# Properties predicted by machine learning for known or invented materials

tetragonal Ni2Ti9AsI5N in P-4m2, tetragonal by ML-r2SCAN -> energy gain of the FM state over the most stable alternative spin configuration -1 meV per magnetic atom
Re(0001) on SiO2(0001) (quartz structure) by ML-r²SCAN+rVV10 (remark: this method failed a lab check) -> W_ad (capped at 2γ_metal) 0.356 J m⁻²
rhombohedral ScIn3Cd2S8 in R-3m, rhombohedral by ML-r2SCAN -> 12 component of the elastic stiffness tensor in Voigt notation 57 GPa
Sb2TaIn in I4/mmm by ML-r2SCAN -> CIE 1976 lightness 79.0
C49 ZrSi2(010)/hexagonal AlN(10-10) interface, lattice match 4 by ML-r²SCAN+rVV10 -> interface dipole barrier 0.31 eV
cubic Y4Pd4Sr3 in I-43m, cubic by ML-r2SCAN -> absorptive part of the interband relative permittivity at 0.5 eV 68
triclinic Mo3Ba2O8 in P-1, triclinic by ML-r²SCAN+U -> predicted volumetric deformation potential of the energy gap 0.99 eV
orthorhombic In10Rh2Mg in Cmcm, orthorhombic by ML-r2SCAN -> volume-normalised absorption cross-section of a small spherical particle in water over 400–700 nm 10.5 μm²/μm³
monoclinic LuAgZnSe3 in C2, monoclinic by ML-r2SCAN -> optical polarizability 22.7 Å³ per formula unit
orthorhombic Pd4RhY2B4 in Fmmm, orthorhombic by ML-r2SCAN -> ρ × λ (worst axis) 21.3 ×10⁻¹⁶ Ω m²
Ca2W3O8 in P-1 by ML-r²SCAN+U -> Poisson's ratio ν 0.325
tetragonal Pt7ZrLa8C8N8 in P4/nmm, tetragonal by ML-r2SCAN -> reflectance at the dip 28.7 %
monoclinic PdK2P2O7 in C2/c, monoclinic by ML-r2SCAN -> m_dh* 10.5 mₑ
hexagonal Zn8AlScSe2 in P6/mmm, hexagonal by ML-r2SCAN -> reflectivity (450 nm) 59.7 %
BaMn2AsN2 in P-1 by ML-r2SCAN -> bulk modulus (K) 35 GPa
CsLiV2O6 in C2/c by ML-r²SCAN shifted to the HSE06 gap -> direct-transition absorption onset at α = 10 × 10⁴ cm⁻¹ 4.89 eV